Surrogate-model predictions

Calculations on Pm-3m LaPb3(100) on I41/amd ThSiO4(110) with ML-r2SCAN+rVV10 (remark: this method failed a lab check: work of separation) yield an ideal work of separation (W_sep) of 0.9 J/m².